Compound, Symmetry, System, Theory, Remark, Result
Li/6H-SiC(0001) metal-semiconductor junction, -, -, ML-r²SCAN with HSE06 band edges, this method failed a lab check, φBn 0.90 eV
Cu3Fe2(SO3)6, P21/c, -, ML-r²SCAN+U, -, hole effective mass mh* 11.3 m₀
amorphous In11Se89, -, -, ML-r²SCAN+rVV10, a learned potential made the glass, Young's modulus 15.7 GPa
Ca3NbO5, P21, -, ML-r²SCAN, -, predicted band gap Eg 0.66 eV
Cu2HgGeS4(001) [I-42m] grown on Cu2WS4(001) [I-42m], -, -, ML-r²SCAN+rVV10 with HSE06 band edges, -, valence band discontinuity ΔEv (positive if higher in Cu2HgGeS4) 1.21 eV
Tl2InGaTe2Se2, P4/nmm, -, ML-r²SCAN+rVV10, -, "isotropic average of the lattice thermal conductivity tensor at room temperature without isotopic disorder (phonon Boltzmann equation, r2SCAN meta-GGA) 0.51 W/m-K"
Mg2GeS4, Pnma, N-on-S substitution (N(S)), ML-HSE06, further charges may be stable, (+/0) thermodynamic transition level above the valence band edge 0.56 eV
PbSnO3/BaxPb1−xSnO3 (x = 0.5) interface on BaSn0.5Ge0.5O3(001), -, -, an ML model of a dielectric-dependent hybrid + SOC, this method failed a lab check, valence band discontinuity ΔEv (positive if higher in PbSnO3) 0.52 eV
SrPd2Bi2, C2, (20-1) surface, ML-r²SCAN+rVV10, -, surface energy σ 0.77 J m⁻²
MnIr2B2, P-3m1, -, ML-r²SCAN, -, plasma frequency 4.81 eV
V2CH, R-3m, -, ML-r²SCAN, -, intrinsic resistivity at 300 K 15.4 uOhm cm
BaMg2Si2O7, I4/mmm, -, ML-r²SCAN, -, effective mass of electrons 0.46 m₀
Mg3La on GaSb(001), -, -, ML-r²SCAN with HSE06 band edges, this method failed a lab check, φBn 0.11 eV
Mg15SrTe8S8, C2, (20-3) face, ML-r²SCAN, -, surface energy σ 0.47 J m⁻²
melt-quenched amorphous In0.96Mg0.04Ox, -, -, ML-r²SCAN+rVV10, a learned potential made the glass, density 6.80 g/cm^3
Ca2MgS3, Pnma, "Mg vacancy (V(Mg)) diffusion, ion charge: 2, path: the easiest", ML-HSE06 on a learned potential's paths, -, Em 1.64 eV
Pt3CuSn, C2/c, -, ML-r²SCAN, -, plasma frequency 5.45 eV
samarium orthoborate (SmBO3), Pmc21, -, ML-r²SCAN, -, "isotropic average of the lattice thermal conductivity tensor at room temperature without isotopic disorder (phonon Boltzmann equation, r2SCAN meta-GGA) 3.6 W/m-K"
HgZn3Te4, P-43m, -, ML-r²SCAN, -, average linear thermal expansion coefficient at room temperature 8.5 ×10⁻⁶ K⁻¹
I4/mmm Ba2ZnN2(110) on P42/nmc ZrO2(100), -, -, ML-r²SCAN+rVV10 with HSE06 band edges, -, valence band discontinuity ΔEv (positive if higher in Ba2ZnN2) 2.19 eV
Zr5MoS5N2O5, C2, at 300 K, ML-r²SCAN, -, isotopically pure κph 5.5 W/m-K
Bi12O16F5, P-1, -, ML-r²SCAN, -, hole effective mass mh* 10.9 m₀
MgTiS3, R-3, -, ML-r²SCAN+rVV10, -, incompressibility 85 GPa
monolayer GeSe on NiSi2(110), -, -, ML-r²SCAN+rVV10, -, rigid work of separation 0.72 J m⁻²
Sm3BeGa3S10, P3, -, "ML-r²SCAN, quasi-harmonic to first order", -, average linear CTE at room temperature (r2SCAN) 10.3 ×10⁻⁶ K⁻¹
CaHfGeO5, P-1, (110) face, ML-r²SCAN, -, surface energy σ 1.02 J m⁻²
KPtRhO4, Imma, "(110) face, from the bulk band edges", ML-r²SCAN, -, E_vac − E_VBM 4.21 eV
amorphous Ga34Zr28Sn26In12 oxide, -, -, ML-r²SCAN, a learned potential made the glass, ε(0) 15.7
Zn2Mn3O8, R-3m, -, ML-HSE06, -, ion-clamped dielectric constant 5.59
In2CrTeO8, Cmmm, (100) face, ML-r²SCAN, -, E_vac − E_VBM 6.61 eV
CaGa2Si2O8, C2/c, -, ML-HSE06, -, predicted band gap Eg 5.90 eV
AgScSeS, R3m, -, ML-r²SCAN, -, average linear thermal expansion coefficient at room temperature 10.8 ×10⁻⁶ K⁻¹